Output of a DFT surrogate for real and hypothetical materials.

When the (21-30) surface of Zn(OH)Cl (P63mc) (from the bulk band edges) is calculated with ML-r2SCAN+rVV10, the ionization potential is 7.64 eV.

When a (110)-oriented surface of P₂Sn₃O₈ (#12) (from the bulk band edges) is calculated with ML-HSE, the ionization potential is 6.19 eV.

When the (001) surface of Al2GeS (I-42d) (from the bulk band edges) is calculated with ML-HSE, the ionization potential is 5.95 eV.

We ran ML-r2SCAN+rVV10 on a (213̄4)-oriented surface of C₁₄Cl₁₀Li₂O₆ (#148) (from the bulk band edges) and found that its ionization potential is 6.47 eV.